Estimates for ideal, clean interfaces

{"formula": "NdSb(100)/BaMg2As2(10-11) interface", "xc": "ML-predicted r²SCAN+rVV10", "remark": "this method failed a lab check: work of separation", "work of interfacial separation [J m⁻²]": 0.77}
{"formula": "KTaO3(100)/SiGe(110) interface", "xc": "ML-predicted r²SCAN+rVV10", "work of interfacial separation [J m⁻²]": 0.7}
{"formula": "YGe3(010)/Zr5Te4(110) interface", "xc": "ML-predicted r²SCAN+rVV10", "work of interfacial separation [J m⁻²]": 1.51}
{"formula": "Co(0001)/GaPO4(01−12)", "xc": "ML-predicted r²SCAN+rVV10", "remark": "this method failed a lab check: a work of adhesion's change between two substrates", "work of separation (WoS) [J m⁻²]": 1.37}
{"formula": "K(100)/CoGe(100) interface", "xc": "ML-predicted r²SCAN+rVV10", "work of interfacial separation [J m⁻²]": 1.28}
{"formula": "TiAlN2(001) [rock salt (100)]/WB2(10-12) interface", "xc": "ML-predicted r²SCAN+rVV10", "work of interfacial separation [J m⁻²]": 3.48}
{"formula": "I4/mmm Pa(110) on C2/m CuAl(11-2)", "xc": "ML-predicted r²SCAN+rVV10", "work of interfacial separation [J m⁻²]": 3.2}
{"formula": "V(100)/TiNiSn(110) interface", "xc": "ML-predicted r²SCAN+rVV10", "remark": "this method failed a lab check: work of separation", "work of interfacial separation [J m⁻²]": 3.57}
{"formula": "LaZn5(10-10)/Si(111) interface", "xc": "ML-predicted r²SCAN+rVV10", "remark": "this method failed a lab check: work of separation", "work of interfacial separation [J m⁻²]": 2.73}
{"formula": "Cmcm CaTi2O4(001) on P-31m Li2ZrF6(10-10)", "xc": "ML-predicted r²SCAN+rVV10", "remark": "this method failed a lab check: work of separation", "work of interfacial separation [J m⁻²]": 1.37}
{"formula": "LaTe(100)/Ca4Bi2O(001) interface", "xc": "ML-predicted r²SCAN+rVV10", "remark": "this method failed a lab check: work of separation", "work of interfacial separation [J m⁻²]": 1.07}
{"formula": "V6Si5(011)/Pt2Ge3(100) interface", "xc": "ML-predicted r²SCAN+rVV10", "work of interfacial separation [J m⁻²]": 3.05}
{"formula": "RhSi(110)/KH(100) interface", "xc": "ML-predicted r²SCAN+rVV10", "remark": "this method failed a lab check: work of separation", "work of interfacial separation [J m⁻²]": 0.8}
{"formula": "ZrRh3(111)/Nd(0001) interface", "xc": "ML-predicted r²SCAN+rVV10", "work of interfacial separation [J m⁻²]": 3.44}
{"formula": "YB4(110)/Rh(111) interface", "xc": "ML-predicted r²SCAN+rVV10", "work of interfacial separation [J m⁻²]": 4.25}
{"formula": "Fm-3m SrF2(111) on C2/m Ga2O3(100)", "xc": "ML-predicted r²SCAN+rVV10", "work of interfacial separation [J m⁻²]": 0.53}
{"formula": "MnIr(101)/NbAs(101) interface", "xc": "ML-predicted r²SCAN+rVV10", "work of interfacial separation [J m⁻²]": 3.25}
{"formula": "P63/mmc Mg(0001) on Pm-3m LaB6(111)", "xc": "ML-predicted r²SCAN+rVV10", "work of interfacial separation [J m⁻²]": 1.13}
{"formula": "TiSi(110)/WO3(001) interface", "xc": "ML-predicted r²SCAN+rVV10", "remark": "this method failed a lab check: work of separation", "work of interfacial separation [J m⁻²]": 1.6}
{"formula": "YCo5(10-10)/NbP(101) interface", "xc": "ML-predicted r²SCAN+rVV10", "work of interfacial separation [J m⁻²]": 3.9}
{"formula": "I4/mcm Mo2B(001) on P63/mmc Dy(10-10)", "xc": "ML-predicted r²SCAN+rVV10", "work of interfacial separation [J m⁻²]": 3.68}
{"formula": "P4/mbm V3B2(201) on P21/c Ca3WO6(010)", "xc": "ML-predicted r²SCAN+rVV10", "remark": "this method failed a lab check: work of separation", "work of interfacial separation [J m⁻²]": 2.58}
{"formula": "TiSi2(010) [Fddd]/hexagonal BN(0001) interface", "xc": "ML-predicted r²SCAN+rVV10", "remark": "this method failed a lab check: work of separation", "work of interfacial separation [J m⁻²]": 0.35}
{"formula": "Pnma NiSi(011) on P-3m1 BaMg2Bi2(10-11)", "xc": "ML-predicted r²SCAN+rVV10", "remark": "this method failed a lab check: work of separation", "work of interfacial separation [J m⁻²]": 1.14}
{"formula": "Au(111)/Nb3Au(110) interface", "xc": "ML-predicted r²SCAN+rVV10", "work of interfacial separation [J m⁻²]": 3.9}
{"formula": "CsGeI3(11-20)/Ge3N4(10-10) interface", "xc": "ML-predicted r²SCAN+rVV10", "work of interfacial separation [J m⁻²]": 0.65}
{"formula": "Pnma CoB(110) on Pm-3m VTc(100)", "xc": "ML-predicted r²SCAN+rVV10", "work of interfacial separation [J m⁻²]": 5.52}
{"formula": "TaB2(10-12)/RbCl(110) interface", "xc": "ML-predicted r²SCAN+rVV10", "remark": "this method failed a lab check: work of separation", "work of interfacial separation [J m⁻²]": 0.96}
{"formula": "Hf(0001)/SrCl2(111) interface", "xc": "ML-predicted r²SCAN+rVV10", "remark": "this method failed a lab check: work of separation", "work of interfacial separation [J m⁻²]": 0.71}
{"formula": "ZrS(001)/InSe(0001) [P6_3/mmc] interface", "xc": "ML-predicted r²SCAN+rVV10", "remark": "this method failed a lab check: work of separation", "work of interfacial separation [J m⁻²]": 0.46}
{"formula": "YRh2(100)/RbI(100) interface", "xc": "ML-predicted r²SCAN+rVV10", "remark": "this method failed a lab check: work of separation", "work of interfacial separation [J m⁻²]": 0.77}
{"formula": "P213 CoSi(110) on I4/mmm In(101)", "xc": "ML-predicted r²SCAN+rVV10", "work of interfacial separation [J m⁻²]": 1.55}